Within ML-r2SCAN with HSE06 band edges, LaH2 on AlGaAs2(001) (remark: this method failed a lab check) is found to have an electron barrier of 0.50 eV.
Within ML-r2SCAN with HSE06 band edges, the diamond(110)–YRh interface (remark: this method failed a lab check) is found to have an electron barrier of 4.22 eV.
Within ML-r2SCAN with HSE06 band edges, V3Pt on InAs(110) (remark: this method failed a lab check) is found to have an electron barrier of -0.42 eV.
Within ML-r2SCAN with HSE06 band edges, the AlN(000-1)–TiNi₂Ga interface (remark: this method failed a lab check) is found to have an electron barrier of 2.24 eV.
the 3C-SiC(001)–Zr₂Cu interface was studied in ML-r2SCAN with HSE06 band edges (remark: this method failed a lab check), where its electron barrier equals 0.27 eV.
Within ML-r2SCAN with HSE06 band edges, the 4H-SiC(0001)–GdSi interface (remark: this method failed a lab check; 4f levels left out) is found to have an electron barrier of 0.98 eV.
Within ML-r2SCAN with HSE06 band edges, the InGaP₂(001)–BaSi₆ interface (remark: this method failed a lab check) is found to have an electron barrier of 0.77 eV.
Within ML-r2SCAN with HSE06 band edges, the BP(110)–NbO interface (remark: this method failed a lab check) is found to have an electron barrier of 1.44 eV.